Learned estimates of DFT results for known or invented materials (not calculations).

Formula & Theory & Remark & Result \\
\hline
film of LiBr(100) on SrTe(100) & ML-r2SCAN+rVV10 with HSE06 band edges & - & valence band discontinuity ΔEv (positive if higher in LiBr) -2.38 eV \\
film of Nd₂O₂Te(101) on Zn₃Mo₂O₉(001) & ML-r2SCAN+rVV10 with HSE06 band edges & 4f levels left out & valence band discontinuity ΔEv (positive if higher in Nd₂O₂Te) 2.70 eV \\